crystal & symmetry & case & method & remark & result \\
\hline
Sn(100)/ML HfS$_{2}$ & - & - & ML-r²SCAN+rVV10 & - & unrelaxed work of separation 0.4 J/m² \\
KErTe$_{2}$(10$\bar{1}$4)/La$_{2}$TiO$_{5}$(100) junction & - & - & ML-r²SCAN+rVV10 & this method failed a lab check & work of separation 1.1 J/m² \\
LiPtTe & P213 & (100) surface & ML-r2SCAN meta-GGA & - & work function 4.2 eV \\
Ge$_{2}$Sb$_{2}$Te$_{5}$(0001)/c-BN(110) junction & - & - & ML-r²SCAN+rVV10 & this method failed a lab check & work of separation 0.3 J/m² \\
Te-Ge-Si glass (25 at.% Ge and 20 at.% Si, balance Te) & - & - & ML-r²SCAN+D3 & a learned potential made the glass & formation energy 0.1 eV/atom \\
Pb$_{3}$Se$_{2}$S & Cmcm, no. 63 & - & ML-r2SCAN meta-GGA & - & hole mass 0.21 m_e \\
La(111) in contact with BaWO$_{4}$(001) & - & - & ML-r²SCAN+rVV10 & this method failed a lab check & work of separation 1.1 J/m² \\
tungsten hafnium boron aluminum oxide glass (Hf/(W+Hf+B+Al) = 0.34, B/(W+Hf+B+Al) = 0.09, Al/(W+Hf+B+Al) = 0.08) & - & - & ML-r²SCAN with HSE06's shift & a learned potential made the glass; this method failed a lab check & estimated Tauc gap 4.2 eV \\
RbKPtSe$_{2}$ & Imm2, no. 44 & - & ML-HSE06 hybrid DFT & - & estimated band gap 2.0 eV \\
Tl$_{2}$Ni$_{2}$TeO$_{6}$ & C2/m, no. 12 & - & ML-HSE06 hybrid DFT & - & electronic permittivity 5.0 \\
RhTe(10$\bar{1}$1)/CaCd$_{2}$Sb$_{2}$(0001) junction & - & - & ML-r²SCAN+rVV10 & this method failed a lab check & work of separation 1.0 J/m² \\
Gd4Hf2H2C7 & P2/m & - & ML-r2SCAN meta-GGA & - & plasma energy in r2SCAN 2.2 eV \\
Al(111)/ML HfSe$_{2}$ & - & - & ML-r²SCAN+rVV10 with HSE06 band edges & this method failed a lab check & electron barrier 0.2 eV \\
SrSiF$_{4}$ & I4/mcm, no. 140 & - & ML-r²SCAN+U & - & bulk modulus 56 GPa \\
PbZr$_{0.5}$Ti$_{0.5}$O$_{3}$/PbZr$_{0.25}$Ti$_{0.75}$O$_{3}$ heterostructure, (001) orientation, at the in-plane lattice constant of KTaO$_{3}$ & - & - & an ML model of a dielectric-dependent hybrid + spin-orbit coupling & this method failed a lab check & hole barrier from the first layer into the second 0.0 eV \\
C8H6BrNS & No. 19 & - & ML-r2SCAN meta-GGA & without LO-TO splitting & highest zone-center phonon 3146 cm-1 \\